{"formula": "Cs3InSb2", "sg": "C2/m", "xc": "ML-r2SCAN+rVV10", "bulk modulus [GPa]": 12.2}